formula  method  remark  average bond length d_avg [Å]
amorphous Sn36Zn35In19Zr10 oxide  ML-r2SCAN+rVV10  a learned potential made the glass  2.07
amorphous Si38Te20S42  ML-r2SCAN+rVV10  a learned potential made the glass  2.27
amorphous Nb0.88Si0.12O1.513N0.618  ML-r2SCAN+rVV10  a learned potential made the glass  1.99
amorphous Fe82Si12P6  ML-r2SCAN  a learned potential made the glass  2.57
amorphous W0.58Al0.42O0.971N0.933  ML-r2SCAN+rVV10  a learned potential made the glass  1.95
amorphous 40.5La2O3·41.3HfO2·18.3Ga2O3  ML-r2SCAN+rVV10  a learned potential made the glass  2.29
amorphous Zr0.48Hf0.42Ba0.1O0.76N0.76  ML-r2SCAN+rVV10  a learned potential made the glass  2.23
amorphous Ni56Mg32P12  ML-r2SCAN  a learned potential made the glass  2.66
amorphous In13Ge14Te45Se28  ML-r2SCAN+rVV10  a learned potential made the glass  2.67
amorphous Ir40Zr28Si6B26  ML-r2SCAN  a learned potential made the glass  2.71
amorphous B44Si37Te19 oxide  ML-r2SCAN+rVV10  a learned potential made the glass  1.60
amorphous Co45In42Zr13 oxide  ML-r2SCAN+rVV10  a learned potential made the glass  2.10
amorphous Hf71Ta20Sr9 oxide  ML-r2SCAN+rVV10  a learned potential made the glass  2.14
amorphous Ni58Y36Ta6  ML-r2SCAN  a learned potential made the glass  2.89
amorphous 80TiO2·20HfO2  ML-r2SCAN+rVV10  a learned potential made the glass  1.98
amorphous 79.3SnO2·14.9Ga2O3·5.7WO3  ML-r2SCAN+rVV10  a learned potential made the glass  2.02